{"compound": "BeAl₂O₄(100)/CuInS₂(101)", "method": "ML-r2SCAN+rVV10 with HSE06 band edges", "valence offset (film less substrate) [eV]": -2.34}
{"compound": "tellurium in copper at 750 K", "method": "ML-r2SCAN meta-GGA", "free energy of segregation to grain boundaries [eV]": -0.92}